Compound  Space group  Theory  Result
Sr2LaZrGaSe7  Cmc21, no. 36  ML-hybrid DFT (HSE06)  electronic permittivity 6.64
Cs3Tm3Cd2CoTe9  P4/nmm  ML-HSE06, on the structure from r2SCAN+rVV10  electronic permittivity in HSE06 6.46
MgTlPSe  P-62m, no. 189  ML-DFT (r2SCAN)  electronic permittivity by r2SCAN 8.7
AlNbF5  P-1  ML-r2SCAN and HSE06  electronic permittivity 2.33
Bi4Te3O3  R3m  ML-r2SCAN and r2SCAN+rVV10  electronic permittivity 15.3
Sr2GeO3F2  P4/nmm, no. 129  ML-DFT (r2SCAN)  electronic permittivity 2.85
MgZn3PtO6  P-1, no. 2  ML-DFT (r2SCAN)  electronic permittivity 4.69
K3Na4Ge5Bi3O21  P-3m1, no. 164  ML-HSE06, on the structure from r2SCAN  electronic permittivity in HSE06 3.18
BaCuPS3  Cmcm  ML-DFT (r2SCAN)  electronic permittivity by r2SCAN 6.49
CaSc2S4  Fd-3m, no. 227  ML-DFT (r2SCAN)  electronic permittivity 5.47
Dy2NiTcO6  P21/c  ML-hybrid DFT (HSE06)  electronic permittivity 4.96
ordered Ta0.4Nb0.6MnF6  Imm2, no. 44  ML-r2SCAN+U and HSE06  electronic permittivity 2.22
Ba2HoTaO6  Fm-3m  ML-hybrid DFT (HSE06)  electronic permittivity 4.05
Mg15Sb6As4  P1  ML-DFT (r2SCAN)  electronic permittivity by r2SCAN 10.1
Ba3GeTeS4  Cmcm, no. 63  ML-hybrid DFT (HSE06)  electronic permittivity 5.08
MnZrNbO6  P42nm, no. 102  ML-hybrid DFT (HSE06)  electronic permittivity 5.15